Values estimated by a neural network:

Formula  Symmetry  Method  Formation enthalpy [eV atom⁻¹]
NiP5O14  P21/c  ML-r2SCAN+U  -2.13
Mg6RhAl2  #189  ML-DFT-r2SCAN  -0.17
Ba5Sr4AgRu4O21  #107  ML-DFT-r2SCAN  -2.15
Ag4ZrSe4  #121  ML-DFT-r2SCAN  -0.56
Y6Rh5Ga  Cmmm  ML-DFT-r2SCAN  -0.81
Bi24HfHg7S48  #8  ML-r2SCAN+rVV10  -0.40
MnCr2AlB4  Pmmm  ML-DFT-PBEsol  -0.50
Mg32SbO38  I4/mmm  ML-DFT-r2SCAN  -2.84
TaSeO5  P1  ML-DFT-r2SCAN  -1.82
LaInSnGe  #47  ML-DFT-r2SCAN  -0.53
Ga2BPH2F14  #4  ML-r2SCAN+rVV10  -2.67
Cr4OPdC2  P-6m2  ML-DFT-r2SCAN  -0.35